Machine-learning estimates for real and hypothetical materials (not first-principles results)

ML-r2SCAN shifted to the HSE06 gap + spin-orbit coupling run on Sr2HgSbP (Cmc21) finished: ideal solar cell efficiency for a 0.5 μm thick absorber with direct absorption only = 9.1 %
ML-r2SCAN+rVV10 shifted to the HSE06 gap run on Rb2Y2HfS6 (C2/m) finished: ideal solar cell efficiency for a 0.5 μm thick absorber with direct absorption only = 0.5 %
ML-r2SCAN shifted to the HSE06 gap run on SrRuSeO6 (P312) finished: ideal solar cell efficiency for a 0.5 μm thick absorber with direct absorption only = 18.6 %
ML-r2SCAN shifted to the HSE06 gap run on SrAg2CuF6 (P21/c) finished: ideal solar cell efficiency for a 0.5 μm thick absorber with direct absorption only = 0.0 %